Surrogate-model predictions

FeAl3Si2 (001)/LaRh (010) by ML-r²SCAN+rVV10 -> interface separation energy 2.37 J/m²
HfB12 (111)/TaN (10-10) (P-62m) by ML-r²SCAN+rVV10 -> interface separation energy 5.15 J/m²
Ta5B6 (010)/CrO2 (101) by ML-r²SCAN+rVV10 -> interface separation energy 2.69 J/m²
YZn (111)/Cu3Au (100) by ML-r²SCAN+rVV10 -> interface separation energy 3.3 J/m²
NaNO3 (10-14)/Ba3SiO5 (112) by ML-r²SCAN+rVV10 -> interface separation energy 0.37 J/m²
HfC (110) (rock salt structure) with a Rh (111) overlayer by ML-r²SCAN+rVV10 (remark: this method has passed no lab check, and failed one on pairs that react) -> work of interfacial separation per unit area 5.12 J/m²
hexagonal C (0001)/Ba2PbO4 (112) by ML-r²SCAN+rVV10 (remark: this method failed a lab check: work of separation) -> interface separation energy 0.21 J/m²
Er2O2Se (01-11)/Ca4P2O (110) by ML-r²SCAN+rVV10 -> interface separation energy 0.66 J/m²
hexagonal ZnS (0001)B/cubic PbTiO3 (100) by ML-r²SCAN+rVV10 -> interface separation energy 0.5 J/m²
Pm-3m LiTl(110) on Fd-3m Lu2Ti2O7(110) by ML-r²SCAN+rVV10 (remark: this method failed a lab check: work of separation) -> interface separation energy 1.06 J/m²
LiCl (001) (rock salt structure) with an Os (0001) overlayer by ML-r²SCAN+rVV10 (remark: this method failed a lab check: a work of adhesion's change between two substrates) -> work of interfacial separation per unit area 0.44 J/m²
Pm-3m FeNi3(111) on P63/mmc Pm(0001) by ML-r²SCAN+rVV10 -> interface separation energy 3.43 J/m²
Ru2Si (001)/Ni3N (0001) by ML-r²SCAN+rVV10 -> interface separation energy 4.23 J/m²
As (0001)/Zr5Al3C (10-10) by ML-r²SCAN+rVV10 -> interface separation energy 2 J/m²
P63/mmc Dy(0001) on Im-3m Cs(100) by ML-r²SCAN+rVV10 -> interface separation energy 0.56 J/m²
TiB (001)/Cu3VS4 (110) by ML-r²SCAN+rVV10 (remark: this method failed a lab check: work of separation) -> interface separation energy 2.4 J/m²